Machine-learning estimates, not calculations

rock-salt MgO, S replacing an O atom paired with Se on the O site
functional: estimated HSE06
binding energy for E_F pinned at mid-gap: 0.14 eV

sapphire (Al2O3), single Sb atom replacing Al paired with Nb occupying one Al site at nearest-neighbour distance
functional: ML-HSE06
binding energy (attraction positive) for Nb_Al(0) + Sb_Al(-2) → Nb_Al–Sb_Al(-2): 1.29 eV

wurtzite ZnO, Mg on Zn's site next to interstitial Na
functional: ML-predicted HSE06
neutral-state association energy: 0 eV

3C-SiC, -1 state of K_Si with a neighbouring V_Si
functional: ML-r2SCAN
migration barrier: 4.67 eV

w-AlN, As_N substitutional defect adjacent to the K_Al substitutional defect
functional: ML-estimated HSE06
binding energy for E_F pinned at mid-gap: 0.33 eV

2H-WSe2, Se on W's site next to W on Se's site
functional: surrogate HSE06
neutral-state association energy: 0.54 eV

h-BN (P63/mmc), nearest-neighbour configuration of the Mo-on-B substitution and the H_i defect
functional: ML-HSE06
binding energy with the Fermi level at the conduction band's bottom: 0.63 eV

quartz-type GeO2, Nb interstitial with charge +3
functional: ML-estimated HSE06
long-range migration barrier: 1.73 eV

wurtzite GaN, nearest-neighbor pair of an extra, interstitial Cr atom and a Sn atom occupying a Ga site
functional: ML-predicted HSE06
remark: shallow levels aren't counted
E(+4/+3) − E_VBM: 0.07 eV

α-quartz SiO2, complex of a single K interstitial and the V_O defect at nearest-neighbour separation
functional: ML-HSE06
binding energy with pair and constituents neutral: 1.57 eV

2H-MoS2 (P63/mmc), P on S's site next to Se on S's site
functional: ML-estimated HSE06
fixed-charge binding energy (q = -1): -0.04 eV

monoclinic ZrO2 (P21/c), Nb occupying one Zr site adjacent to Ag on the Zr sublattice
functional: ML-HSE06
remark: shallow levels aren't counted
-2/-3 ionization level above the VBM: 4.43 eV

monoclinic HfO2 (P21/c), Sc on the Hf site paired with a Ta atom occupying a Hf site
functional: surrogate HSE06
remark: shallow levels aren't counted
position of the +1/0 level above the VBM: 0.34 eV

rhombohedral LaAlO3 (R-3c), Cl_i-O_i pair
functional: ML-HSE06
neutral binding energy: 0.37 eV

3C-GaP, nearest-neighbor pair of a Fe interstitial and Ta substituting for Ga
functional: ML-HSE06
binding energy (positive if they attract) (Ta_Ga(0) + Fe_i(0) → Ta_Ga–Fe_i(0)): 0.46 eV

HfZrO4 (Pc), substitutional Ca on the Zr site and a single La atom replacing Hf on neighbouring sites, an ordered alloy
functional: ML-predicted HSE06
binding energy (attraction positive) for Ca_Zr(0) + La_Hf(+2) → Ca_Zr–La_Hf(+2): 0.69 eV

bixbyite Y2O3, +5 state of the interstitial As atom
functional: ML-estimated r2SCAN
migration barrier: 2.06 eV

diamond-cubic Ge, N on Ge's site next to Te on Ge's site
functional: ML-predicted HSE06
binding energy with the Fermi level at the conduction band's bottom: 1.77 eV

zinc-blende SiGe, one P atom in place of a host Ge atom directly beside the Pd-on-Ge substitution, an ordered alloy
functional: ML-HSE06
remark: shallow levels aren't counted
+1/0 charge-state transition energy above the VBM: 0.34 eV

A-La2O3, first-neighbour pair formed by Sn on the La sublattice and one Co atom in an interstitial position
functional: surrogate HSE06
remark: shallow levels aren't counted
transition level above valence band (+4/+3): 1.42 eV

beta-Si3N4 (P63/m), La on the Si sublattice next to a single Nb atom replacing Si
functional: ML-estimated HSE06
binding energy at E_F = the conduction band's bottom: -0.28 eV

Sc2O3 (Ia-3), Cd_Sc bound to a nearest-neighbour Sc vacancy carrying total charge -4, bixbyite
functional: estimated r2SCAN
activation energy for migration: 2.33 eV

zinc-blende InP, Hf on In's site next to Sb on In's site
functional: surrogate HSE06
binding energy (positive if they attract) (Hf_In(+1) + Sb_In(+1) → Hf_In–Sb_In(+2)): -0.24 eV

zinc-blende GaAs, Be_Ga-Cu_i pair
functional: ML-HSE06
fixed-charge binding energy for Be_Ga(-1) + Cu_i(+1) → Be_Ga–Cu_i(0): 0.53 eV

silicon, one S atom in place of a host Si atom adjacent to an interstitial Li atom
functional: ML-HSE06
binding energy (Fermi level at mid-gap): 0.35 eV

zircon, ZrSiO4, La in place of one Zr atom paired with S in place of one O atom
functional: estimated HSE06
remark: shallow levels aren't counted
energy of the +4/+3 transition below the conduction band bottom: 6.23 eV

bixbyite In2O3 (Ia-3), complex of K in place of one In atom and Mn substituting for In
functional: surrogate HSE06
remark: shallow levels aren't counted
position of the +2/+1 level above the VBM: 0.19 eV

zinc-blende ZnSe, complex of C on the Se site and Sn at a Zn site
functional: surrogate HSE06
defect-pair binding energy for C_Se(-2) + Sn_Zn(+2) → C_Se–Sn_Zn(0): 2.31 eV

crystalline InGaZnO4, with Ga and Zn ordered in rows, Ag on Ga's site next to F on O's site
functional: ML-estimated HSE06
binding energy, neutral complex from neutral partners: 3.05 eV

fcc Ag, O_Ag with a neighbouring V_Ag
functional: ML-r2SCAN
activation energy for migration: 0.47 eV

β-Ga2O3, La on Ga's site next to interstitial F
functional: ML-predicted HSE06
remark: shallow levels aren't counted
transition level above valence band (+1/0): 0.73 eV

anatase TiO2, complex of an In atom occupying a Ti site and N on the O site
functional: estimated HSE06
binding energy (Fermi level at mid-gap): 0.67 eV